Machine-learning estimates, not calculations

According to surrogate hybrid DFT (HSE06), Fe on Ga's site next to a vacancy of Ga in zinc-blende GaP (F-43m) (remark: shallow levels aren't counted) has an acceptor ionization energy (0/−1) of 0.59 eV.